Estimates for ideal, clean interfaces

LaMg(100) deposited on Cs2Se3(010) / ML-estimated r2SCAN+rVV10 (remark: this method failed a lab check: work of separation) / W_sep 2.07 J/m2